Values estimated by a neural network for possibly hypothetical materials (not calculations):

| crystal | functional | remark | elastic modulus (E) [GPa] |
|---|---|---|---|
| non-crystalline ZrO2-SnO2-HfO2 (molar ratio 65:28:7) | ML-r²SCAN+rVV10 | a learned potential made the glass | 135 |